Estimated by a model fitted to DFT

{"formula": "ZnTe (zinc telluride)", "case": "diffusion of Zn-site Mg via Zn vacancies, 2- charge state", "xc": "ML-r2SCAN", "migration barrier [eV]": 1.27}
{"formula": "orthorhombic yttrium fluoride", "case": "interstitial As diffusion, 3+ charge state", "xc": "surrogate r2SCAN", "migration barrier [eV]": 1.77}
{"formula": "ZnO", "sg": "P63mc", "case": "La migration by the vacancy mechanism, wurtzite, on Zn's site, paired with a vacancy of Zn, charge -1", "xc": "estimated r2SCAN", "migration barrier [eV]": 1.66}
{"formula": "SiC", "sg": "P63mc", "case": "Cd migration by the vacancy mechanism, 4H, on Si's site, paired with a vacancy of Si, charge -1", "xc": "estimated r2SCAN", "migration barrier [eV]": 3.57}
{"formula": "diamond-cubic carbon", "case": "interstitial Zn diffusion, 2+ charge state", "xc": "ML-r2SCAN", "migration barrier [eV]": 1.34}
{"formula": "bulk 2H-tungsten diselenide", "case": "interstitial Au diffusion, 1+ charge state", "xc": "ML-r2SCAN", "migration barrier [eV]": 0.78}
{"formula": "bixbyite scandium oxide", "case": "diffusion of O-site Cl via O vacancies, 3+ charge state", "xc": "ML-HSE06", "migration barrier [eV]": 1.73}
{"formula": "AlAs", "sg": "F-43m", "case": "Ta migration by the interstitial mechanism, zinc-blende, charge +3", "xc": "surrogate r2SCAN", "migration barrier [eV]": 1.71}
{"formula": "AlN (aluminum nitride)", "case": "interstitial Mn diffusion, 3+ charge state", "xc": "ML-r2SCAN", "migration barrier [eV]": 2.25}
{"formula": "ZrO2", "sg": "P21/c", "case": "Cl migration by the interstitial mechanism, monoclinic, charge +3", "xc": "ML-estimated r2SCAN", "migration barrier [eV]": 2.06}
{"formula": "GaSb (gallium antimonide)", "case": "interstitial Ti diffusion, 1+ charge state", "xc": "ML-estimated r2SCAN", "migration barrier [eV]": 1.19}
{"formula": "GaP (gallium phosphide)", "case": "interstitial N diffusion, 3- charge state", "xc": "surrogate r2SCAN", "migration barrier [eV]": 1.52}
{"formula": "β-gallium oxide", "case": "interstitial As diffusion, 1+ charge state", "xc": "estimated r2SCAN", "migration barrier [eV]": 0.48}
{"formula": "zircon-type ZrSiO₄", "case": "interstitial Sn diffusion, 4+ charge state", "xc": "surrogate r2SCAN", "migration barrier [eV]": 1.22}
{"formula": "hexagonal lanthanum oxide", "case": "interstitial Pd diffusion, neutral charge state", "xc": "ML-r2SCAN", "migration barrier [eV]": 0.66}
{"formula": "TiO2", "sg": "I41/amd", "case": "W migration by the interstitial mechanism, anatase, charge +3", "xc": "estimated r2SCAN", "migration barrier [eV]": 1.73}
{"formula": "monoclinic hafnium oxide", "case": "interstitial Cd diffusion, 2+ charge state", "xc": "ML-predicted r2SCAN", "migration barrier [eV]": 2.55}
{"formula": "Al2O3", "sg": "C2/m", "case": "N migration by the interstitial mechanism, θ-phase, charge +3", "xc": "ML-estimated r2SCAN", "migration barrier [eV]": 1.22}
{"formula": "ordered zinc blende Si₀.₅Ge₀.₅", "case": "interstitial Sr diffusion, 2+ charge state", "xc": "ML-r2SCAN", "migration barrier [eV]": 1.6}
{"formula": "Ge (germanium)", "case": "diffusion of Ge-site Sb via Ge vacancies, neutral charge state", "xc": "estimated r2SCAN", "migration barrier [eV]": 0.95}